ML-r2SCAN+rVV10 gives BiCl₂F (space group No. 71) an electron effective mass of 0.51 m_e.
ML-r2SCAN+rVV10 with HSE06 band edges predicts that the YVO₄(100)/Ga(010) interface has an electron barrier of 0.30 eV.
ML-r2SCAN+rVV10 with HSE06 band edges gives In vacancy in AgMg2InSe4 (space group Cm) (remark: further charges may be stable) a transition level above valence band (+1/0) of 0.13 eV.
ML-r2SCAN+rVV10 predicts that Nb₂O₅(001) [C2/c] on top of NbTe₄(100) [P4/mcc] (remark: this method failed a lab check) has a work of separation of 0.26 J/m².
ML-r2SCAN with hybrid band edges predicts that amorphous Nb0.7Ga0.3O2.2 on SiGe (remark: a learned potential made the glass; this method failed a lab check) has an electron barrier of 0.66 eV.
ML-r²SCAN predicts that crystalline W₃Mo deposited on amorphous ZrO₂ (remark: a learned potential made the glass) has a unrelaxed work of separation of 2.93 J/m².
ML-r²SCAN predicts that Nd₅Sc₁₈Au₁₂ (space group No. 125) has a formation energy of -0.64 eV/atom.
ML-r2SCAN+rVV10 predicts that amorphous Ti₀.₈₁N₀.₁₉ (2.775 g/cm3) (remark: a learned potential made the glass) has a Young's modulus of 183 GPa.
ML-r2SCAN+rVV10 predicts that KMgF₃(100) [Pm3̄m] on top of Sb₂Te₃(0001) [R3̄m] (remark: this method failed a lab check) has a work of separation of 0.28 J/m².
ML-r2SCAN on a learned potential's paths predicts that Pᵢ migration in Sr₂Rh₁₂P₇ (space group No. 147) (path: the easiest) has a migration barrier of 1.25 eV.
ML-r2SCAN+U+rVV10 predicts that Ag₃MnCl₈ (space group No. 44) has a predicted band gap of 0.00 eV.
ML-r²SCAN gives TbCu2Sn2 (space group P21/c) a plasma frequency of 3.52 eV.
ML-r²SCAN predicts that La₃Ni₃Si (space group No. 12) has a shear modulus of 15.5 GPa.
ML-r²SCAN gives the (011̄2) Li₅Te₈ surface (space group No. 164) a surface energy of 0.20 J/m2.
ML-HSE predicts that an antimony-for-germanium substitution (Sb_Ge) in MgGeO₃ (magnesium metagermanate) (space group No. 15) (remark: further charges may be stable) has a transition level above valence band (0/-1) of 3.59 eV.
ML-r2SCAN+rVV10 predicts that Zn₂V₂O₇(021) [C2/m] on top of CuGaSe₂(110) [I4̄2d], fit 2 (remark: this method failed a lab check) has a work of separation of 0.64 J/m².